1. monolayer MoS2 on IrTe2: ML-r²SCAN+rVV10 with HSE06 band edges (remark: this method failed a lab check) electron injection barrier 0.79 eV
2. monolayer BiOI on Tl(10-10): ML-r²SCAN+rVV10 with HSE06 band edges (remark: this method failed a lab check) electron injection barrier -0.54 eV
3. WSi2(110)–ML MoSSe (S side down) interface: ML-r²SCAN+rVV10 with HSE06 band edges (remark: this method failed a lab check) electron injection barrier 0.44 eV
4. monolayer ZrSe2 on TaN(110): ML-r²SCAN+rVV10 with HSE06 band edges (remark: this method failed a lab check) electron injection barrier 0.25 eV